Neural-network predictions (not simulated directly):

According to ML-r2SCAN meta-GGA, Ge2Sb4Te3 (space group #164) has an Im ε_inter at ħω = 2 eV of 45.5.

According to ML-r2SCAN meta-GGA, ScMn3Ir13 intermetallic (space group #123) has an Im ε_inter at ħω = 2 eV of 34.6.

According to ML-r2SCAN meta-GGA, Y8As4NS3 (space group #166) has an Im ε_inter at ħω = 2 eV of 2.70.

According to ML-r2SCAN meta-GGA, MgSc4B2Sb (space group #187) has an Im ε_inter at ħω = 2 eV of 14.0.

At the ML-r2SCAN meta-GGA level, Hf2N (hafnium nitride) (space group #136) shows an Im ε_inter at ħω = 2 eV of 12.0.

At the ML-r2SCAN meta-GGA level, CaPd2Zn (space group P63/mmc) shows an Im ε_inter at ħω = 2 eV of 7.9.

At the ML-r2SCAN meta-GGA level, SrAlSn3 intermetallic (space group #12) shows an Im ε_inter at ħω = 2 eV of 25.6.

According to ML-r2SCAN meta-GGA, Ca3La3Ag14Pd4 intermetallic (space group #216) has an Im ε_inter at ħω = 2 eV of 10.4.

According to ML-r2SCAN meta-GGA, Pd8Ni4Sc3Zr2Y2 (space group #11) has an Im ε_inter at ħω = 2 eV of 19.9.

At the ML-r2SCAN meta-GGA level, PdCu6Ni2 intermetallic (space group #71) shows an Im ε_inter at ħω = 2 eV of 17.4.

At the ML-r2SCAN meta-GGA level, Au5GaSi (gold gallium silicide) (space group #123) shows an Im ε_inter at ħω = 2 eV of 13.0.

At the ML-r2SCAN meta-GGA level, RhPt3Cu2 (space group P4/mmm) shows an Im ε_inter at ħω = 2 eV of 21.4.

According to ML-r2SCAN meta-GGA, Zr6CoSb2 (zirconium cobalt antimonide) (space group #189) has an Im ε_inter at ħω = 2 eV of 19.5.

At the ML-r2SCAN meta-GGA level, ZrCr2 intermetallic (space group #227) shows an Im ε_inter at ħω = 2 eV of 26.5.

At the ML-r2SCAN meta-GGA level, ScRh2Zn intermetallic (space group #123) shows an Im ε_inter at ħω = 2 eV of 19.1.

At the ML-r2SCAN meta-GGA level, AgCu8Se6 (silver copper selenide) (space group #148) shows an Im ε_inter at ħω = 2 eV of 3.94.

According to ML-r2SCAN meta-GGA, Ca2GaPd3As4 (calcium gallium palladium arsenide) (space group #115) has an Im ε_inter at ħω = 2 eV of 10.9.

At the ML-r2SCAN meta-GGA level, SrZr4Pd5 intermetallic (space group #123) shows an Im ε_inter at ħω = 2 eV of 9.7.

According to ML-r2SCAN meta-GGA, Cu2PoS3 (space group #6) has an Im ε_inter at ħω = 2 eV of 10.0.

At the ML-r2SCAN meta-GGA level, CaAg4Sn8 intermetallic (space group #139) shows an Im ε_inter at ħω = 2 eV of 21.8.

At the ML-r2SCAN meta-GGA level, Sr2Pd2Ge (strontium palladium germanide) (space group #156) shows an Im ε_inter at ħω = 2 eV of 10.0.

According to ML-r2SCAN meta-GGA, Si4Ir2PdPt (space group #47) has an Im ε_inter at ħω = 2 eV of 13.8.

According to ML-r2SCAN meta-GGA, MgRuRhPt intermetallic (space group #47) has an Im ε_inter at ħω = 2 eV of 26.4.

According to ML-r2SCAN meta-GGA, Nb3VCo4 (space group P4/mmm) has an Im ε_inter at ħω = 2 eV of 25.8.

According to ML-r2SCAN meta-GGA, InPdCuAl intermetallic (space group #99) has an Im ε_inter at ħω = 2 eV of 20.8.

At the ML-r2SCAN meta-GGA level, Zr3Ta2Mg7 (space group Immm) shows an Im ε_inter at ħω = 2 eV of 20.7.

According to ML-r2SCAN meta-GGA, Sr2Ga3Zn4Ge (space group P-4m2) has an Im ε_inter at ħω = 2 eV of 15.4.

At the ML-r2SCAN meta-GGA level, Sr2IrNb8 intermetallic (space group #123) shows an Im ε_inter at ħω = 2 eV of 21.9.

At the ML-r2SCAN meta-GGA level, CaHf2MgZn4 intermetallic (space group #123) shows an Im ε_inter at ħω = 2 eV of 19.4.

At the ML-r2SCAN meta-GGA level, Ba2CuGa3 intermetallic (space group #25) shows an Im ε_inter at ħω = 2 eV of 8.4.

According to ML-r2SCAN meta-GGA, Rh2Zn4Al5Ti2Mg4 (space group #8) has an Im ε_inter at ħω = 2 eV of 23.6.

At the ML-r2SCAN meta-GGA level, La3Al4AgGe (lanthanum aluminum silver germanide) (space group #38) shows an Im ε_inter at ħω = 2 eV of 24.5.